Estimated by a model fitted to DFT

estimated HSE06 gives a nearest-neighbor pair of a missing silicon atom and tin substituting for hafnium in zircon-type HfSiO4 (remark: shallow levels aren't counted) an energy of the -1/-4 transition above the valence band top of 3.06 eV. ML-estimated HSE06 predicts that the C_Al substitutional defect in the first coordination shell of substitutional Ga on the N site in wurtzite AlN [P63mc] (remark: shallow levels aren't counted) has a -1/-3 ionization level above the VBM of 4.93 eV. surrogate HSE06 gives Ar interstitial [0] in LiTaO3 (rhombohedral) a rate-limiting migration barrier of 0.96 eV. estimated HSE06 gives B on Mo's site next to Nb on Mo's site in molybdenite (MoS2) [P63/mmc] a binding energy (positive if they attract) (B_Mo(0) + Nb_Mo(-1) → B_Mo–Nb_Mo(-1)) of 0.14 eV. ML-predicted HSE06 predicts that the nearest-neighbour pair of Mg at a site normally held by Ge and an extra Be atom between lattice sites in quartz-type GeO2 (remark: shallow levels aren't counted) has a thermodynamic charge transition level (+1/0) from the valence band of 1.91 eV. ML-predicted HSE06 predicts that one La atom in place of a host Hf atom next to P at a site normally held by Zr in Hf0.5Zr0.5O2 in hafnia's polar orthorhombic form, with Hf and Zr in alternate (001) planes has a binding energy of the pair in charge state -4 of 0.1 eV. estimated HSE06 gives calcium replacing a silicon atom next to a C_i interstitial in zircon, ZrSiO4 (remark: shallow levels aren't counted) a transition level above valence band (+4/+3) of 0.32 eV. ML-estimated HSE06 gives Bi substituting for Ge next to a vacancy on the Ge site in germanium (remark: shallow levels aren't counted) a -2/-3 charge-state transition energy above the VBM of 0.6 eV. estimated HSE06 predicts that a Ca_Ga substitution next to a Cu atom at an interstitial site in zinc-blende GaAs has a binding energy (Fermi level at the valence band's top) of 0.53 eV. estimated HSE06 predicts that Be on Ga's site next to Mn on Ga's site in beta-Ga2O3 [C2/m] (remark: shallow levels aren't counted) has a 0/-1 thermodynamic level (from VBM) of 2.14 eV. estimated HSE06 gives the K_i defect as a nearest neighbour of one In atom in place of a host Hf atom in monoclinic HfO2 a complex binding energy with E_F at the conduction band's bottom of 0.5 eV. ML-predicted HSE06 gives a nearest-neighbor pair of substitutional Ta on the Al sublattice and Si substituting for Al in θ-Al2O3 [C2/m] a binding energy of the +3 complex of -0.83 eV.